# Neural-network predictions for real and hypothetical materials (not simulated directly)

* 1L PtTe2 contacted by VS2: ML-r2SCAN+rVV10 unrelaxed work of adhesion 0.34 J/m2
* rhombohedral BaSiP2O8 in R-3m, #166, (01-12) facet: ML-r²SCAN VBM depth below vacuum 7.53 eV
* Au2Ta3SeS6 in Amm2: ML-r²SCAN predicted energy gap 0.00 eV
* rhombohedral Fr2TiTe3As4Pd4O26 in R-3m, #166: ML-r²SCAN electron effective mass 1.68 mₑ